# Machine-learning estimates for possibly hypothetical materials

C₁₀H₁₂N₆O (C2/c, #15) was studied in ML-r2SCAN+rVV10 shifted to the HSE06 gap, where its refractive index at 589 nm equals 1.84.
Within ML-r2SCAN+U+rVV10 shifted to the HSE06 gap, Sn3MoO8 (C2/m) is found to have a refractive index at 589 nm of 2.25.
CaTiHfO₅ (C2/c, #15) was studied in ML-r2SCAN shifted to the HSE06 gap, where its refractive index at 589 nm equals 2.02.
Within ML-r2SCAN shifted to the HSE06 gap, FrBa₂AcF₈ (I4̄m2, #119) is found to have a refractive index at 589 nm of 1.52.
KTeO₃ (R3m, #160) was studied in ML-r2SCAN shifted to the HSE06 gap with spin–orbit coupling, where its refractive index at 589 nm equals 2.22.
BiScIn2Te6 (R3) was studied in ML-r2SCAN shifted to the HSE06 gap with spin–orbit coupling, where its refractive index at 589 nm equals 4.31.
Within ML-r2SCAN+rVV10 shifted to the HSE06 gap, Rb2LiScBr6 (Fm-3m) is found to have a refractive index at 589 nm of 1.88.
KNaBaI₄ (P2₁/m, #11) was studied in ML-r2SCAN+rVV10 shifted to the HSE06 gap, where its refractive index at 589 nm equals 1.90.
Within ML-r2SCAN+rVV10 shifted to the HSE06 gap, Er₃NSe₃ (P2₁/c, #14) is found to have a refractive index at 589 nm of 2.80.
Y₂Zn₂GaRuO₉ (P1̄, #2) was studied in ML-r2SCAN shifted to the HSE06 gap, where its refractive index at 589 nm equals 2.45.
GaAlNb₂Se₈ (P222, #16) was studied in ML-r2SCAN+rVV10 shifted to the HSE06 gap, where its refractive index at 589 nm equals 3.13.
Ca3BaCl8 (R-3m) was studied in ML-r2SCAN shifted to the HSE06 gap with spin–orbit coupling, where its refractive index at 589 nm equals 1.69.
Rb₁₇Cd₇Ge₇BrCl₄₄ (P2₁, #4) was studied in ML-r2SCAN+rVV10 shifted to the HSE06 gap, where its refractive index at 589 nm equals 1.87.
Y2TiMoO8 (I-4) was studied in ML-r2SCAN shifted to the HSE06 gap, where its refractive index at 589 nm equals 2.23.
Within an ML model of an independent-particle absorption spectrum (r2SCAN, shifted to HSE06's gap), AlPHCl (P3m1, #156) is found to have a refractive index at 589 nm of 2.15.
Within ML-r2SCAN shifted to the HSE06 gap, Li₁₅W₄O₂₀ (P1̄, #2) is found to have a refractive index at 589 nm of 2.06.
Li₇Ti₄AgO₁₂ (Cmmm, #65) was studied in ML-r2SCAN shifted to the HSE06 gap, where its refractive index at 589 nm equals 2.23.
Within ML-r2SCAN+rVV10 shifted to the HSE06 gap, Cs₁₆Ce₄Nd₃Y₉Se₃₂ (R3̄m, #166) is found to have a refractive index at 589 nm of 2.15.
Sc2TiO5 (Cmc21) was studied in ML-r2SCAN shifted to the HSE06 gap, where its refractive index at 589 nm equals 2.06.
Within ML-r2SCAN shifted to the HSE06 gap, BaCdLaSbO6 (P-1) is found to have a refractive index at 589 nm of 2.03.
C₁₄H₂₀CuN₁₀O₈ (P1̄, #2) was studied in ML-r2SCAN+rVV10 shifted to the HSE06 gap, where its refractive index at 589 nm equals 1.70.
BaGeS3 (C2/m) was studied in ML-r2SCAN+rVV10 shifted to the HSE06 gap, where its refractive index at 589 nm equals 2.38.
Within ML-r2SCAN shifted to the HSE06 gap, NaKCeO₅ (C2/c, #15) is found to have a refractive index at 589 nm of 1.83.
Within ML-r2SCAN+U shifted to the HSE06 gap, Li2MgP2O7 (P21) is found to have a refractive index at 589 nm of 1.54.
Sr₂Cu₂O₃ (Fdd2, #43) was studied in ML-r2SCAN shifted to the HSE06 gap, where its refractive index at 589 nm equals 2.10.
Within ML-r2SCAN+rVV10 shifted to the HSE06 gap, SrMn₂As₂ (P3̄m1, #164) is found to have a refractive index at 589 nm of 3.68.
Within ML-r2SCAN shifted to the HSE06 gap, K2PoAu4O9 (Cm) is found to have a refractive index at 589 nm of 2.40.
Ca₂CdZn₂Se₅ (I4̄m2, #119) was studied in an ML model of an independent-particle absorption spectrum (r2SCAN+rVV10, shifted to HSE06's gap), where its refractive index at 589 nm equals 2.45.
Within ML-r2SCAN+rVV10 shifted to the HSE06 gap, ZnB₂F₈ (C2/c, #15) is found to have a refractive index at 589 nm of 1.37.
Within ML-r2SCAN+rVV10 shifted to the HSE06 gap, BaMgAuO₃ (P2₁/m, #11) is found to have a refractive index at 589 nm of 2.46.
Cs6K11Al3S17 (P21/m) was studied in ML-r2SCAN+rVV10 shifted to the HSE06 gap, where its refractive index at 589 nm equals 1.94.
CdGaAsO (P1̄, #2) was studied in ML-r2SCAN+rVV10 shifted to the HSE06 gap, where its refractive index at 589 nm equals 3.22.